Estimates, from a fitted model

# ML-estimated volume per atom [Å³]; ML-estimated θ_D [K]; ML-estimated formation enthalpy [eV per atom]; ML-estimated volume modulus [GPa]
Eu2KGe4O10F: 14.79, 355, -2.50, 77
NH6SiC1.2V1.8OF5: 10.07, 363, -1.66, 27.8
W2PbCuRb4Br16: 33.1, 115, -1.14, 12.7
Tl6CuH9NCl3O: 17.32, 148, -0.38, 21.6
ordered Sr0.5Ca0.5F2: 14.88, 420, -4.24, 73
Pd4H5Zr5SI4W: 17.56, 225, -0.77, 73
K3HPtS2Br2O6 (#36): 19.28, 195, -1.46, 19.2
Ta6YK3Ge5O25: 14.50, 359, -2.62, 82
SrLiAl3S6 (#9): 21.3, 341, -1.62, 40.0
CoSiH8Cl3C4: 12.90, 244, -0.38, 10.5
SnH6C2Se: 13.84, 193, -0.06, 8.6
Y2Se3O10: 14.91, 285, -2.02, 40.9
H6V3Se2SO3F3: 12.48, 303, -1.52, 32.5
Ba2YCu3: 29.6, 148, -0.11, 25.4
TaRbSeO4F2: 16.76, 240, -2.39, 28.8
Ga6YO12: 10.90, 546, -2.46, 189
SnTlEu: 29.6, 160, -0.55, 34.8
Cu11K3Se16: 22.1, 197, -0.38, 39.5
CsHgC3Se3N3: 24.3, 122, 0.10, 10.7
InLiAs2O7: 12.43, 410, -1.75, 83
H11Pd6C6Br13N2: 19.08, 145, -0.23, 12.8
VMgLi3S2O11: 11.46, 512, -2.20, 48.7
Zr3SiS6: 20.7, 339, -1.61, 62
Co2GaTb: 16.38, 306, -0.43, 108
TlAl6Gd2Si4: 20.1, 339, -0.32, 78
BeK3NCl4O3: 21.7, 221, -1.68, 17.2
EuAgSiS4: 21.9, 234, -1.19, 49.0
GeH3Br: 17.41, 159, -0.18, 8.5
La4B2O9: 14.22, 403, -3.53, 123
CeSi2Au: 19.80, 288, -0.69, 108
Nd0.12La2.88GaI3: 36.5, 165, -1.31, 33.1
Eu5O2NS4: 19.85, 271, -2.45, 88